Estimates from a network trained on simulations for possibly hypothetical materials

Calculations on the (100) surface of Fe2TaS3 (space group P42/mcm) with ML-r2SCAN+rVV10 yield a vacuum work function of 4.9 eV.

Calculations on Na2CuO4 (space group P-1, triclinic) with ML-r2SCAN+U yield a shear modulus μ of 18 GPa.